Surrogate-model predictions

{"formula": "P63/mmc Os(0001) covered by P6/mmm YCu5(0001)", "xc": "ML-estimated r2SCAN+rVV10", "work of interfacial separation [J/m2]": 4.4}